{"compound": "In0.8125Al0.1875As0.1875P0.8125/In0.25Al0.1875Ga0.5625Sb heterojunction, (001) orientation, at the in-plane lattice constant of InAs0.625P0.375", "method": "ML-HSE06 with spin–orbit coupling", "remark": "this method failed a lab check", "electron barrier from the first layer into the second [eV]": 0.47}